## B9H7ClN2As2 (P21)
ML-r2SCAN+rVV10 results
elastic constant (C13): 10 GPa

## Bi2 Br1 O4 Y1 (No. 123)
ML-r²SCAN results
elastic constant (C13): 31 GPa

## Al4 As3 (No. 58)
ML-r2SCAN+rVV10 results
elastic constant (C13): 38 GPa

## KNb4O6 (P4/mmm)
ML-r²SCAN results
elastic constant (C13): 94 GPa